Machine-learning estimates, not calculations

zinc-blende GaAs (F-43m), nearest-neighbour pair of the N_As substitutional defect and one C atom in place of a host Ga atom / ML-predicted HSE06 (remark: shallow levels aren't counted) / +1/0 ionization level above the VBM 0.81 eV
cuprite Cu2O, single O vacancy paired with Zr at a site normally held by Cu at nearest-neighbour distance / surrogate HSE06 (remark: shallow levels aren't counted) / +1/0 charge-state transition energy above the VBM 1.45 eV